Surrogate-model predictions

Crystal; Symmetry; Case; Method; Result
baddeleyite (ZrO2); -; Ge_Zr-Cu_i complex; ML-predicted HSE06; pair binding energy at total charge -1 1.06 eV
4H-SiC; P63mc; interstitial nitrogen beside aluminum replacing a silicon atom; estimated HSE06; defect-pair binding energy for Al_Si(-1) + N_i(0) → Al_Si–N_i(-1) 0.29 eV
wurtzite AlN; P63mc; interstitial Al atom as a nearest neighbour of substitutional C on the N site; surrogate HSE06; pair binding energy for a Fermi level at mid-gap 2.93 eV
monoclinic HfO2; P21/c; one Mo atom in place of a host Hf atom with a vacancy left by a missing Hf atom as its nearest neighbour; estimated HSE06; binding energy associated with Mo_Hf(+2) + v_Hf(-1) → Mo_Hf–v_Hf(+1) 0.82 eV
α-Al2O3; -; Te-on-O substitution in the first coordination shell of Zr on the Al sublattice; ML-estimated HSE06; complex binding energy for total charge +1 0.46 eV
wurtzite GaN; P63mc; Lu_Ga-Nb_Ga pair; estimated HSE06; stabilization energy of the pair in Lu_Ga(0) + Nb_Ga(+2) → Lu_Ga–Nb_Ga(+2) 0.21 eV
β-Si3N4; -; As_Si-C_Si pair; estimated HSE06; E_B (neutral) 1.16 eV
BN; F-43m; Sn atom occupying a B site beside a Nb atom occupying a B site; ML-estimated HSE06; binding energy associated with Nb_B(-1) + Sn_B(-1) → Nb_B–Sn_B(-2) 1.76 eV
HfZrO4; Pc; Ge substituting for Hf paired with the Hf vacancy, an ordered alloy; estimated HSE06; binding energy of the -4 complex 0.71 eV
beta-Ga2O3; C2/m; In on the Ga site beside substitutional Ag on the Ga sublattice; estimated HSE06; binding energy of the neutral pair 0.03 eV
tetragonal GeO2; -; 1NN complex of the N_i defect with a single Ti atom replacing Ge; ML-estimated HSE06; energy gain upon Ti_Ge(0) + N_i(-1) → Ti_Ge–N_i(-1) 0.47 eV
elemental silicon-I; -; substitutional Se next to a vanadium interstitial; ML-predicted hybrid DFT (HSE06); binding energy (positive if they attract) (Se_Si(0) + vanadium_i(0) → Se_Si–vanadium_i(0)) 1.23 eV